These calculated values have been blurred a little, so none is exact

β-gallia (C2/m, #12), Li_i-S_O pair | approximate DFT-HSE06 (remark: S_O–Li_i(+5) may not be converged) | transition level above valence band (+5/+3): 1.08 eV
Sc2O3 (Ia-3), Ti migration by the interstitial mechanism, bixbyite, charge +4 | approximate DFT-r2SCAN (remark: r2SCAN's barrier changed by -0.44 eV from the smaller supercell to the larger, so it may not be converged in the cell's size; In r2SCAN a form with the displaced host atom further from the guest, or the host further rearranged, lies up to 0.1 eV below the lowest compact form) | migration barrier (in all three dimensions): 1.84 eV
gallium mononitride, hydrogen interstitial migration, +1 charge state | approximate DFT-r2SCAN | migration barrier (within the (0 0 1) plane): 0.9 eV
germanium oxide (P4_2/mnm, #136), indium interstitial migration, rutile, +3 charge state | approximate DFT-r2SCAN (remark: In r2SCAN a form with the displaced host atom further from the guest, or the host further rearranged, lies up to 0.5 eV below the lowest compact form) | migration barrier (along [0 0 1]): 0.69 eV
indium monophosphide, lithium interstitial migration, +1 charge state | approximate DFT-r2SCAN | migration barrier (in all three dimensions): 1 eV
A-lanthanum(III) oxide, Vac_O-Vac_O pair | approximate DFT-HSE06 (remark: a level of v_O(-1) may be missing) | binding energy (positive if they attract) (v_O(-1) + v_O(0) → v_O–v_O(-1)): -0.3 eV
tungsten(IV) sulfide (P6_3/mmc, #194), vacancy-mediated chlorine diffusion on the sulfur sublattice, bulk 2H, +1 charge state | approximate DFT-r2SCAN (remark: At the highest saddle the closed shell isn't the lowest electronic state) | migration barrier (at least along [1 0 0]): 3.45 eV
germanium, H_i-Al_Ge pair | approximate DFT-HSE06 | binding energy (positive if they attract) (Fermi level at mid-gap): 0.79 eV
zinc monoxide, Na_Zn-In_Zn pair | approximate DFT-HSE06 (remark: a level of Na_Zn may be missing) | binding energy (positive if they attract) (between neutral defects): 2.44 eV
wurtzite AlN (P63mc), Be on Al's site next to Y on Al's site | approximate DFT-HSE06 (remark: the host may rearrange around Be_Al–Y_Al(+1)) | transition level below conduction band (+1/0): 5.18 eV
gallium monoarsenide, Zn_Ga-Cu_Ga pair | approximate DFT-HSE06 | binding energy (positive if they attract) (Cu_Ga(-1) + Zn_Ga(-1) → Cu_Ga–Zn_Ga(-2)): -0.11 eV
zinc-blende CdTe (F-43m), As on Te's site next to P on Te's site | approximate DFT-HSE06 | binding energy (positive if they attract) (Fermi level at the conduction band's bottom): -0.5 eV
elemental silicon, Sb_Si-Ga_Si pair | approximate DFT-HSE06 | binding energy (positive if they attract) (Ga_Si(-1) + Sb_Si(+1) → Ga_Si–Sb_Si(0)): 0.44 eV
α-aluminium oxide (R-3c, #167), Cl_O-Ca_Al pair | approximate DFT-HSE06 (remark: Ca_Al–Cl_O(-2) has rearranged away from the named sites; the host may rearrange around Ca_Al–Cl_O(-2); at or just beyond a band edge in HSE06) | transition level above valence band (0/-2): 8.24 eV
indium gallium arsenide InGaAs2 (P-4m2, #115), chromium interstitial migration, ordered zinc-blende, +1 charge state, unpaired electrons: 5 | approximate DFT-HSE06 | migration barrier (within the (0 0 1) plane): 0.09 eV
zinc(II) sulfide (F-43m, #216), zirconium interstitial migration, zinc-blende, +2 charge state | approximate DFT-r2SCAN | migration barrier (in all three dimensions): 0.34 eV